These calculated values have been blurred a little, so none is exact

compound & space group & case & method & migration barrier (along [0 0 1]) [eV] \\
\hline
rutile SnO$_{2}$ & P4$_{2}$/mnm & migration of the Ti$_{Sn}$–V$_{Sn}$ pair, charge state -4 & approximate r²SCAN & 3.53 \\